Estimated by a model fitted to DFT

cubic Fe(110)/fcc Pb(111) interface; surrogate r²SCAN+rVV10; ideal work of separation 2.4 J m-2
Pm-3m CoAl(110) on I4/mcm Ir3Si(110); surrogate r²SCAN+rVV10; ideal work of separation 4.9 J m-2
rock-salt LuN(100)/TiO2(112) [I41/amd] interface; surrogate r²SCAN+rVV10; ideal work of separation 0.9 J m-2
tetragonal CoPt(001)/tetragonal CrO2(101) interface; surrogate r²SCAN+rVV10; ideal work of separation 3.1 J m-2
rhombohedral GeTe(11-20)/cubic Xe(100) interface; surrogate r²SCAN+rVV10; ideal work of separation 0.2 J m-2
I4/mcm Pt3Ge(211) on P4/mmm TaRu(101); surrogate r²SCAN+rVV10; ideal work of separation 4.6 J m-2
hexagonal LaCu2(0001)/cubic Cs2TeBr6(111) interface; surrogate r²SCAN+rVV10 (remark: this method failed a lab check: work of separation); ideal work of separation 1.9 J m-2
P63/mcm Zr5Al3C(10-11) on Pnma PbBr2(001); surrogate r²SCAN+rVV10 (remark: this method failed a lab check: work of separation); ideal work of separation 1.4 J m-2